Rough figures, taken from calculations and perturbed at random

Compound  Symmetry  Case  Theory  Remark  Result
ordered ferroelectric ZrHfO4  Pc  Br_i diffusion, -1 charge state  approximate r²SCAN  In r2SCAN a form with the displaced host atom further from the guest, or the host further rearranged, lies up to 0.6 eV below the lowest compact form  [1 0 0] migration barrier 1.57 eV
SnO2  P42/mnm  Br migration by the interstitial mechanism, rutile, charge +1  approximate HSE06  -  [0 0 1] migration barrier 0.37 eV
SnO  P4/nmm  Cl migration by the interstitial mechanism, tetragonal, charge -1  approximate r²SCAN  -  migration barrier in the (0 0 1) plane 0.21 eV
GaP  -  migration of the As_P–Vac_P pair, +1 charge state  approximate r²SCAN  -  migration barrier in all three dimensions 3.11 eV
bixbyite Y2O3  Ia-3  Mo_i diffusion, +2 charge state, unpaired electrons: 2  approximate r²SCAN  If the spin changes on the way, to 4 unpaired electrons, the barrier in r2SCAN could be as low as 2.21 eV; If the spin changes on the way, to 4 unpaired electrons, the barrier in HSE06 could be as low as 2.28 eV  migration barrier in all three dimensions 2.56 eV
monoclinic ZrO2  P2_1/c  Ni_i diffusion, neutral  approximate HSE06  -  migration barrier in the (1 0 0) plane 1.45 eV
bulk 2H-WSe2  P6_3/mmc  In_i diffusion, +1 charge state  approximate r²SCAN  r2SCAN's barrier changed by -0.24 eV from the smaller supercell to the larger, so it may not be converged in the cell's size  migration barrier in the (0 0 1) plane 1.45 eV
ordered crystalline ZnGaInO4  P2/m  Au_i diffusion, +1 charge state  approximate r²SCAN  r2SCAN's barrier changed by +0.31 eV from the smaller supercell to the larger, so it may not be converged in the cell's size  [0 1 0] migration barrier 0.89 eV
ZnTe  -  Ge_i diffusion, neutral  approximate r²SCAN  The lowest form's or the saddle's largest moves, in the smaller cell and then in HSE06, add up to over 0.8 Å, so HSE06's value is less sure  migration barrier in all three dimensions 0.28 eV
LaAlO3  R-3c  Fe migration by the interstitial mechanism, rhombohedral, charge +3, unpaired electrons: 3  approximate HSE06  -  [1 2 -1] migration barrier 1.97 eV
orthorhombic NiSi  Pnma  vacancy-mediated vanadium diffusion on the Ni sublattice  approximate r²SCAN  The search reached its limit of time before it had tried every likely hop, so a lower path is likelier than usual  [0 1 0] migration barrier 2.51 eV
WC-type TaN  P-6m2  C_i diffusion  approximate r²SCAN  -  migration barrier in all three dimensions 2.7 eV